Machine-learning estimates, not calculations

{"formula": "Ba(110) on Ti-ended Ti2SC(0001) (211 MAX structure)", "xc": "estimated r²SCAN+rVV10", "remark": "this method has passed no lab check, and failed one on pairs that react", "work of separation [J/m²]": 1.68}
{"formula": "Cu3Al(021) (Pmmn) on a titanium diboride (10-11) (P6/mmm) substrate", "xc": "estimated r²SCAN+rVV10", "work of separation [J/m²]": 3.27}